Read every value below as a machine-learned estimate of what the stated method would give, not as a calculation or measurement. Some random noise has been added.

For interstitial Pd next to interstitial Pt in diamond cubic Si (Fd-3m), the association energy for neutral pair from neutral constituents (positive means attraction) at the ML-predicted DFT-HSE06 level of theory is 1.15 eV.
What does ML-predicted DFT-r2SCAN give for the segregation energy of interstitial Al at the SiGe(110) face beneath a layer of NiSi (remark: an idealized interface)? -1.9 eV.
For substitutional Be on the Si site at the plane of contact between Pt$_2$Sn$_3$ (relaxed from COD 1522860) and Si(110) (remark: an idealized interface), we find the ML-predicted DFT-r2SCAN segregation energy per atom (most stable interface position minus a position inside the semiconductor) to be -1.78 eV.
We report the ML-predicted DFT-HSE06 binding energy (neutral defects, isolated defects minus complex) for Co on Zr's site next to interstitial W in monoclinic ZrO2 (P21/c) as about 6.7 eV.
